Calculated results with some random noise added

monoclinic hafnium(IV) oxide, H(i)–S(O) pair; approximate HSE06 hybrid DFT (remark: a level of S_O–H_i may be missing); transition level ε(3+/1+) measured from the VBM: 2.33 eV
alpha-Al2O3 (R-3c), Si on Al's site next to a vacancy of O; approximate HSE06 hybrid DFT (remark: Si_Al–v_O can rearrange into a lower defect); transition level ε(3+/2+) measured from the VBM: 3.32 eV